ML estimates for known or invented materials (not calculations)

* Y3ScIn4 (P4/mmm): ML-r2SCAN bulk modulus 64 GPa
* BiGaO3/PbSnO3 (substrate: KNbO3(001)): an ML model of a dielectric-dependent hybrid+SOC (remark: this method failed a lab check) electron barrier from the first layer into the second -0.2 eV
* VN (100) on a Ni3Sn4 (001) substrate: ML-r2SCAN+rVV10 (remark: this method failed a lab check) work of separation 1.4 J/m²
* hexagonal Mg14ZnBi (P-6m2): ML-r2SCAN shear modulus 18 GPa
* cubic CoV2Se4 (I213): ML-r2SCAN+rVV10 formation energy -0.7 eV/atom
* non-crystalline Al2O3–ZnO–SiO2 (41.8 mol% Al2O3, 31.2 mol% ZnO, 27 mol% SiO2): ML-r2SCAN (remark: a learned potential made the glass) static dielectric constant 8
* amorphous Ta95Ni5 oxide: ML-r2SCAN with HSE06's shift (remark: a learned potential made the glass; this method failed a lab check) estimated Tauc gap 4.6 eV
* 1L-PdS2/Tl (0001) interface: ML-r2SCAN+rVV10 unrelaxed work of separation 0.5 J/m²
* orthorhombic InGa2S4(010) surface (Imm2): ML-r2SCAN+rVV10 surface energy 0.5 J/m2
* monoclinic Ti2MnFeO6 (P21/c): ML-r2SCAN+U, with HSE06's ε∞ static dielectric constant 28
* Cs2SiAlTe4 (I-4): ML-r2SCAN and r2SCAN+rVV10 static dielectric constant 8
* monolayer ZrS3 on Pt(100): ML-r2SCAN+rVV10 unrelaxed work of separation 2.4 J/m²